At the ML-r²SCAN level, SrBi₄O₉ (#13) shows an optical dielectric constant of 5.57.